To the reader: each result here is what a machine-learned model estimates the named functional would give, not a calculation or measurement. Some random noise has been added.

[ML-predicted hybrid DFT (HSE06)] The binding energy (positive if they attract) (between neutral defects) for Mn on Ge's site next to interstitial Li in diamond-cubic Ge (Fd-3m) is 1.31 eV.
If you need the segregation energy per atom (most stable interface position minus a position inside the semiconductor) for a single Hf interstitial at the interface that Ge(100) forms with YSi (remark: an idealized interface), ML-predicted DFT (r2SCAN) gives -0.7 eV.
The ML-predicted hybrid DFT (HSE06) data give the binding energy (positive if they attract) (between neutral defects) for an O–Zn defect pair (O_i–Zn_i) in AlAs as 2.06 eV.
Turning to SrF₂(110) covered first with H at 0.45 monolayer coverage and then with Pt(111) (remark: not checked against measurements), the ML-predicted DFT (r2SCAN) work of adhesion (energy per area to part the interface into relaxed surfaces, leaving the impurity where the energy is lower) amounts to 0.29 J m⁻².
Density functional theory with ML-predicted DFT (r2SCAN) puts the relaxed work of separation (impurity left on the energetically preferred surface) for Sb(0001) deposited over O at 4.2 atoms per nm² on rutile-structured TiO₂(110) (remark: not checked against measurements) at about 0.9 J m⁻².
We report the ML-predicted hybrid DFT (HSE06) Eb (positive = bound) for neutral pair from neutral constituents for Ba on Ge's site next to interstitial Sc in zinc-blende SiGe (F-43m, an ordered alloy) as about 2.6 eV.
This section concerns interstitial N at the Ge(100) face beneath a layer of NiSi (remark: an idealized interface), whose solute segregation energy (energy with the dopant at its preferred interface site less that with it in the semiconductor) in ML-predicted DFT (r2SCAN) is about -1.99 eV.
The ML-predicted hybrid DFT (HSE06) functional places the interstitial trapping energy for an interstitial Co atom added to a vacancy with four N on neighbouring lattice sites in diamond-cubic Ge (Fd-3m) (remark: all defects neutral) at 0.6 eV.
For Be on B's site next to interstitial Al in cubic BAs (F-43m), we find the ML-predicted hybrid DFT (HSE06) E_b (neutral pair from neutral constituents, > 0 is attractive) to be about 2.5 eV.
With ML-predicted hybrid DFT (HSE06), the binding energy (positive if they attract) (between neutral defects) for the (As_Te + Cr_Cd) complex in CdTe is about 1.7 eV.
Note on an extra Zr atom between lattice sites at the interface that Si(100) forms with Eu (bcc) (remark: an idealized interface): minimum segregation energy (interface minus semiconductor interior, at the most favourable site) with ML-predicted DFT (r2SCAN) is -3.21 eV.
For reference, the ML-predicted DFT (r2SCAN) dopant segregation energy (positive if the dopant prefers the semiconductor interior to every interface site) for the N interstitial at the TiNi₂Ga/Si(100) interface (remark: an idealized interface) is -2.05 eV.
According to ML-predicted r²SCAN+rVV10, the work of separation after relaxation for Bi(0001)/GaN(10-10) with 5.3 atoms of C per square nanometre between film and substrate (remark: this method failed its lab check) equals about 0.44 J m⁻².
